# Values estimated by a neural network for possibly hypothetical materials

Formula; Functional; Free energy change per solute atom on segregation from the bulk to grain boundaries [eV]
solid solution of zirconium in aluminum at a temperature of 850 K; ML-DFT-r2SCAN; -0.42
solid solution of gallium in copper at a temperature of 700 K; ML-DFT-r2SCAN; -0.22